monoclinic CaNpO2(TeO3)2 in C2/m by ML-r2SCAN+rVV10 shifted to the HSE06 gap => real refractive index (589 nm) 2.03
Mg5Zn3AgSn3Ir2 in P-3m1 by ML-r²SCAN => spin-wave bandwidth 280 meV
amorphous Zn0.7Ga0.26Sn0.04O1.17 by ML-r2SCAN with HSE06's shift (remark: a learned potential made the glass; this method failed a lab check) => optical constant n at 633 nm 2.002
NaBaSr2CuSc2O5S2 in Cmme by ML-r²SCAN => calculated density 4.51 g/cm^3
rhombohedral NpHSe2 in R3m by ML-r2SCAN+rVV10 shifted to the HSE06 gap => real refractive index (589 nm) 3.41
rhombohedral zirconium aluminum nitride Zr2AlN in R-3m by ML-r²SCAN => incompressibility K 145 GPa
Sc6AlIn2Ni2Ru in P21 by ML-r²SCAN => absorptive part of the interband relative permittivity at 0.75 eV 45.5
monoclinic barium iridium fluoride Ba8IrF2 in C2/m by ML-r2SCAN+rVV10 => lowest energy among non-FM spin configurations, referenced to FM -2 meV per magnetic atom
monoclinic barium strontium rhodium bromide Ba4Sr2RhBr4 in C2/m by ML-r²SCAN => Debye temperature (Θ_D) 148 K
monoclinic K2RbBaInCu2O6 in C2/m by ML-r2SCAN + spin-orbit coupling => r2SCAN+SOC band gap 1.17 eV
triclinic lithium phosphide LiP15 in P-1 by ML-r2SCAN+rVV10 => DOS effective mass m*_DOS (holes) 2.76 m₀
monoclinic V(NH3)O2F in Pc by ML-r2SCAN + spin-orbit coupling => spin-splitting strength α in the conduction band 0.0623 eV Å